Predictions of a model fitted to DFT for known or invented materials:

amorphous Zr47Si36Sc14Al3 oxide by ML-r2SCAN+rVV10 (remark: a learned potential made the glass) → density 4.03 g/cm³
glassy Ti26.3Ge4Te3O66.7 by ML-r2SCAN+rVV10 (remark: a learned potential made the glass) → density 4.11 g/cm³